Wherever a method is named below, the value is a machine-learned estimate of what it would give, not a calculation or measurement. Some random noise has been added.

The short answer is that the estimated r2SCAN separation energy per unit area (after relaxation, impurity kept on the side that minimizes the energy) for Cr(110) deposited over 7.9 atoms of Si per square nanometre on fluorite-type CaF2(111) (remark: not checked against measurements) is 0.2 J/m2.
Estimated r2SCAN work of separation (relaxed separated slabs minus the joined interface, per unit area, with the impurity on its preferred side) for the Na(110)/TiO2-ended cubic perovskite-type SrTiO3(001) junction incorporating H at a coverage of 0.78 ML (remark: not checked against measurements): 1.3 J/m2.
The estimated r2SCAN result for the work of separation (relaxed, with the impurity staying on whichever surface gives the lower energy) of a layer of Mo(110) on a substrate of Si-ended CoSi(111) (FeSi structure) with C impurities at 4.0e14 cm⁻² sandwiched between them (remark: not checked against measurements) is 3.5 J/m².
The estimated r2SCAN+rVV10 number for the relaxed separation energy per unit area of the NiAl(110)/TaN(110) (rock salt structure) boundary decorated with 8.6 N atoms per square nanometre (remark: this method has passed no lab check, and failed one on pairs that react) is 1.5 J/m².
[estimated r2SCAN] The separation energy per unit area (after relaxation, impurity kept on the side that minimizes the energy) for the Ir(001)/bixbyite-type Y2O3(110) junction incorporating 5.1 atoms of Zr per square nanometre (remark: not checked against measurements) is 2.42 J/m².
The work of adhesion (energy per area to part the interface into relaxed surfaces, leaving the impurity where the energy is lower) for Au(111) on B-type pentoxide-type Nb2O5(111) with 8.9 atoms of S per square nanometre where the two meet (remark: not checked against measurements), according to estimated r2SCAN, is 0.1 J/m2.
Estimated r2SCAN puts the impurity-modified work of separation for zircon-type YVO4(100) covered first with an amount of C equivalent to 0.62 ML and then with Bi(0001) (remark: not checked against measurements) at 0.2 J/m².
Next is Cd(0001) bonded to polar orthorhombic hafnia-type ZrO2(100) with N at a coverage of 0.20 ML in between (remark: this method failed a lab check: a work of adhesion's change between two substrates), where estimated r2SCAN+rVV10 puts the relaxed work of adhesion at about 0.96 J/m².
With estimated r2SCAN+rVV10, the film-substrate work of separation (including relaxation, with the impurity remaining on the surface where it is more stable) for the Pd(111)/corundum-type In2O3(11-20) interface after the addition of B at 1/2 monolayer coverage (remark: this method failed a lab check: a work of adhesion's change between two substrates) is about 2.3 J/m².
Question: For the Y(0001)/tetragonal zirconia-type ZrO2(001) junction incorporating a sheet density of 7.0e14 B atoms per cm² (remark: not checked against measurements), what is the work of separation in estimated r2SCAN? Answer: 1.3 J/m².
The entry for the Cr(110)/wurtzite-type ZnO(10-10) junction incorporating an amount of C equivalent to 1/2 ML (remark: this method failed a lab check: a work of adhesion's change between two substrates) records the estimated r2SCAN+rVV10 relaxed film-substrate work of separation as 1.3 J/m2.
Going by estimated r2SCAN, the separation energy per unit area (after relaxation, impurity kept on the side that minimizes the energy) for Nb(110) on Ta-ended Ta2B(001) (CuAl2 structure) with 4.5 atoms of Cl per square nanometre trapped beneath the film (remark: not checked against measurements) should be 1.38 J/m².
